Surrogate-model predictions

When Mo₂N(001) on a PtAl(100) substrate is calculated with ML-predicted r2SCAN+rVV10, the work of separation is 2.79 J/m2. We ran ML-predicted r2SCAN+rVV10 on BaAg₅(10-10) on a ZnWO₄(110) substrate (remark: this method failed a lab check: work of separation) and found that its work of separation is 1.75 J/m2. When ZrB₁₂(111) on an IrO₂(101) substrate is calculated with ML-predicted r2SCAN+rVV10, the work of separation is 4.61 J/m2. We ran ML-predicted r2SCAN+rVV10 on NbIr₃(100) on a CaHI(001) substrate (remark: this method failed a lab check: work of separation) and found that its work of separation is 0.85 J/m2. We ran ML-predicted r2SCAN+rVV10 on CuAu(101) on LaPO4(010) (monazite structure) (remark: this method failed a lab check: a work of adhesion's change between two substrates) and found that its work of separation is 0.53 J/m2. When Nb₃Te₄(10-10) on a CaMoO₄(001) substrate is calculated with ML-predicted r2SCAN+rVV10 (remark: this method failed a lab check: work of separation), the work of separation is 0.96 J/m2. When TiSi₂(021) (Cmcm) on a Ru(0001) substrate is calculated with ML-predicted r2SCAN+rVV10, the work of separation is 4.45 J/m2. When Hf₂Te(100) on a trigonal GeO₂(10-10) substrate is calculated with ML-predicted r2SCAN+rVV10 (remark: this method failed a lab check: work of separation), the work of separation is 2.8 J/m2. We ran ML-predicted r2SCAN+rVV10 on Pb(100) on a triclinic HfZrO₄(001) [baddeleyite (001)] substrate (remark: this method failed a lab check: work of separation) and found that its work of separation is 0.61 J/m2. When TaN(10-10) (P-6m2) on a PtIn₂(111) substrate is calculated with ML-predicted r2SCAN+rVV10, the work of separation is 1.02 J/m2. We ran ML-predicted r2SCAN+rVV10 on HfGe₂(010) on an InAs(100) substrate (remark: this method failed a lab check: work of separation) and found that its work of separation is 1.74 J/m2. We ran ML-predicted r2SCAN+rVV10 on Pa-3 PdAs2(100) on P-3m1 MgCl2(0001) (remark: this method failed a lab check: work of separation) and found that its work of separation is 0.22 J/m2.